Estimates, from a fitted model

For each compound: ML-estimated band gap [eV]; ML-estimated high-frequency dielectric constant; ML-estimated highest zone-centre phonon frequency [cm⁻¹]
GdK3O12Se3 is 4.67 2.75 910
Na0.1Ag1.9SnNiS4 is 1.38 8.2 370
Ga0.97In0.03Se is 2.06 7.4 310
LiGaI4O12 is 4.22 4.01 860
NiGa0.5In4.5P8 is 1.00 12.3 400
Ag3SBr0.32I0.68 is 1.00 6.4 290
PtNa2I6 is 1.30 5.4 190
LiGeAs is 0.88 11.8 370